These notes report only estimates from a machine-learned model of what the named methods would give, not calculations or measurements. Some random noise has been added.

The ML-estimated HSE06 prediction for the pairing energy (isolated neutral defects minus neutral pair, positive if bound) of a complex of the C_Zn substitutional defect and one Ag atom in place of a host Zn atom at nearest-neighbour separation in ZnO is 3.1 eV.
For a system consisting of vanadium substituting for Ge adjacent to an interstitial C atom in SiGe, ordered as zinc blende (the real alloy is random), the ML-estimated HSE06 neutral-state binding energy is 2.7 eV.
The ML-estimated HSE06 functional places the attachment energy (one extra neutral interstitial joining a neutral cluster, positive if bound) for the vacancy-centred Sb4V cluster in germanium with an extra Mo atom between lattice sites attached at 1.3 eV.
The short answer is that the ML-estimated r2SCAN dopant segregation energy (positive if the dopant prefers the semiconductor interior to every interface site) for EuSi2 (ThSi2 type) on Si(001) with substitutional N at the interface (remark: an idealized interface) is -4.7 eV.
Turning to anti-CdI2-type Ta2C(0001) coated with Li(110), with 3.7e14 atoms/cm² of Cl at the boundary (remark: not checked against measurements), the ML-estimated r2SCAN work of separation amounts to 1.83 J/m2.
Turning to the Cr(110)/Y2O3(110) (bixbyite structure) stack with an amount of N equivalent to 1/2 ML between the layers (remark: this method failed a lab check: a work of adhesion's change between two substrates), the ML-estimated r2SCAN+rVV10 work of adhesion (energy per area to part the interface into relaxed surfaces, leaving the impurity where the energy is lower) amounts to 1.3 J/m².
The ML-estimated r2SCAN functional places the interfacial segregation energy (energy at the preferred interface site, taking the semiconductor interior as zero) for the amorphous ScTaO4/Si(001) heterointerface hosting interstitial N (remark: an idealized interface; a learned potential made the glass) at about -0.5 eV.
The ML-estimated HSE06 functional places the pair binding energy (neutral charge states, negative if unbound) for a defect pair in SiGe, ordered as zinc blende (the real alloy is random) with a single Zn interstitial next to Cd at a site normally held by Ge at 2.0 eV.
